Approximate values from a learned model:

At the ML-DFT-r2SCAN level, CaRu₆Si₆ [Immm, #71] shows an elastic constant C11 of 355 GPa.

At the ML-r2SCAN+rVV10 level, C₁₄Tl₂₄Mn₂O₁₈ [P-1, #2] shows an elastic constant C11 of 44 GPa.

At the ML-DFT-r2SCAN level, Ca3In6Cu3Pt [C2/m] shows an elastic constant C11 of 100 GPa.

According to ML-DFT-r2SCAN, LaPt₄Ga₂Fe [R-3m, #166] has an elastic constant C11 of 237 GPa.

At the ML-DFT-r2SCAN level, Pd₂TiHf [Fm-3m, #225] shows an elastic constant C11 of 179 GPa.

At the ML-DFT-r2SCAN level, CaAl₂P₂ [P6₃/mmc, #194] shows an elastic constant C11 of 148 GPa.

According to ML-DFT-r2SCAN, YCo5Cu2 [Pmmm] has an elastic constant C11 of 221 GPa.

At the ML-DFT-r2SCAN level, HfScNbPt [P4mm] shows an elastic constant C11 of 187 GPa.